Co(BiO$_3$)$_2$ features an ML-estimated fundamental band gap of 0.93 electronvolts.
Hint: Si$_{0.7}$Sb$_{0.3}$ has an ML-estimated thermal conductivity of 8.1 W m⁻¹ K⁻¹.
Product: Eu$_2$W
ML-estimated work function: 3.3 electronvolts
The standard ML-estimated linear coefficient of thermal expansion of ZrC$_{0.2}$N$_{0.8}$ is 7.8 10⁻⁶/K.
Re: ML-estimated average volume per atom of TbMn$_2$Ge$_2$
It's 17.02 Å³.
Mg$_{0.47}$Zn$_{0.53}$O (P6$_3$mc) features an ML-estimated band gap of 4.21 eV.
Property summary for CoCuNi: ML-estimated volume per atom, 11.10 Å³ per atom.
Cs$_3$Pb$_3$WSBr$_{13}$; ML-estimated electron affinity; 4.4 electron-volts